compound, space group, case, functional, remark, result
amorphous HfSiZrOx (Hf:Si:Zr = 55:35:10), -, -, ML-r2SCAN+rVV10, a learned potential made the glass, Young's modulus 110 GPa
MgAl2GeN4, I41/acd, Zn on Mg's site, ML-r2SCAN with HSE06 band edges, further charges may be stable, transition level above valence band (+1/0) 0.5 eV
Ba5Al2Ga3N5O5, P21, -, ML-HSE, -, predicted band gap 3.3 eV
ZnSe0.9375Te0.0625/Hg0.3125Zn0.6875Se on In0.75Al0.25P0.9375Sb0.0625(110), -, -, ML-HSE06 + spin-orbit coupling, this method failed a lab check, electron barrier from the first layer into the second -0.6 eV
diamond (100) contacted by PdSn3, -, -, ML-r2SCAN with HSE06 band edges, this method failed a lab check, electron barrier 4.6 eV
Ba4AlTaSe8(1 1 1), #65, from the bulk band edges, ML-r²SCAN, -, ionization potential 4.6 eV
LaPdSbO6, P1, at 300 K, ML-r²SCAN, -, isotopically pure lattice thermal conductivity 7 W/(m K)
Sc2MgFe(1 0 7), #123, -, an ML model of the study of adsorption in HSE06 (starting from r2SCAN's structures), -, adsorption energy of S by HSE06 -3.6 eV
monolayer SnSe2 on Mo(100), -, -, ML-r2SCAN+rVV10 with HSE06 band edges, this method failed a lab check, electron barrier 0.3 eV
HfV6Mo5, #123, -, ML-r²SCAN, -, resistivity at 300 K 27 μΩ cm
CaAg2SnS4, #111, "neutral S vacancy, S-rich", ML-r²SCAN, -, defect formation energy 1.6 eV
face-centered cubic platinum, -, hafnium dissolved at low concentration, ML-r²SCAN, -, heat of solution from its element -4.5 eV
"amorphous Sb–P–Te (33 at.% Sb, 18 at.% P and 49 at.% Te)", -, -, ML-r2SCAN+rVV10, a learned potential made the glass, density 5.5 g/cm³
GaBiAl2O6, #146, -, ML-HSE, -, predicted band gap 4.5 eV
RaNb2O6, #20, -, ML-r²SCAN, -, static permittivity 47
Rh in Al at 500 K, -, -, ML-r²SCAN, -, free energy of segregation to grain boundaries -0.5 eV
amorphous Ge45Sb26Te29, -, -, ML-r2SCAN with HSE06's shift, a learned potential made the glass; this method failed a lab check, predicted Tauc gap 0.3 eV
Ag3TaO2S2(0 1 0), #35, from the bulk band edges, ML-HSE, -, ionization potential 6.4 eV
Y6Th4Al27Zn9Cu2(20-21), #156, -, ML-RPBE, -, adsorption energy of H by RPBE -0.4 eV
BaCoAg3, Amm2, -, ML-r²SCAN, -, bulk modulus 54 GPa
Ti3AlC(11-23), #167, -, ML-r²SCAN, -, surface energy 2.5 J/m²
film of Zn (0001) on N-terminated antiperovskite-type Ti3AlN (001), -, -, ML-r2SCAN+rVV10, this method failed a lab check, work of separation 1.7 J/m²
SrLiBrCl3, #2, -, ML-r2SCAN+rVV10, -, shear modulus 8 GPa
Sc5Si3As, P63/mcm, (0001) surface, ML-GGA-PBEsol, -, work function 3.2 eV
BaSrAuZn(2 0 1), #16, -, ML-r²SCAN, -, surface energy 0.5 J/m²
NaGeSbTe3, #156, -, ML-r2SCAN+rVV10, -, mean electron mass 0.22 electron masses
monoclinic TaAs2 (20-1)/cubic ZnSe (110) Schottky contact, -, -, ML-r2SCAN+rVV10 with HSE06 band edges, this method failed a lab check, electron barrier 0.9 eV
AgZn2InSe4(1 0 2), #121, -, an ML model of the study of adsorption in HSE06+D4 (starting from r2SCAN's structures), -, adsorption energy of CO by HSE06+D4 -0.4 eV
BaNa9Bi3P, #146, -, "ML-r2SCAN+rVV10, quasi-harmonic to first order", -, mean linear thermal expansion at 300 K by r2SCAN 30 10⁻⁶/K
Mg3WN4, #26, -, ML-HSE, -, predicted band gap 4.7 eV
film of W (110) on baryte-type BaSO4 (001), -, -, ML-r2SCAN+rVV10, this method failed a lab check, work of separation 0.6 J/m²
"interface of K0.5Na0.5NbO3 with K0.5Ag0.5Ta0.25Nb0.75O3, coherently strained to (001)-oriented SrTiO3", -, -, an ML model of a dielectric-dependent hybrid + spin-orbit coupling, this method failed a lab check, hole barrier from the first layer into the second -0.4 eV